Estimates for ideal, clean interfaces

formula & functional & remark & interface separation energy [J m⁻²] \\
\hline
Sr-terminated SrHfO$_{3}$(010) (orthorhombic perovskite structure) covered by Pd(111) & ML-predicted r2SCAN+rVV10 & this method failed a lab check: a work of adhesion's change between two substrates & 1.2 \\